{"formula": "junction between La0.5Y0.5Sc0.25In0.75O3 and Ba0.5Ca0.5ZrO3, coherently strained to (001)-oriented Ba0.5Pb0.5Hf0.5Ti0.5O3", "xc": "an ML model of a dielectric-dependent hybrid+SOC", "remark": "this method failed a lab check", "Ec(Ba0.5Ca0.5ZrO3) - Ec(La0.5Y0.5Sc0.25In0.75O3) [eV]": -0.4}
{"formula": "Cu2ZnSiTe2Se2", "sg": "No. 1", "xc": "ML-r²SCAN", "ΔEf [eV/atom]": -0.3}